Output of a DFT surrogate.

ML-r²SCAN run on HfZr2Ga2 (P4/mbm) finished: energy of formation including the spin-orbit interaction = -0.57 eV atom⁻¹
ML-r2SCAN+rVV10 run on In2ISb3 (P21/m) finished: energy of formation including the spin-orbit interaction = -0.19 eV atom⁻¹
ML-r²SCAN run on K3Ba6Si4BiH18Ir4 (P1) finished: energy of formation including the spin-orbit interaction = -0.50 eV atom⁻¹
ML-r²SCAN run on La2Ni4CuGe3 (P-1) finished: energy of formation including the spin-orbit interaction = -0.55 eV atom⁻¹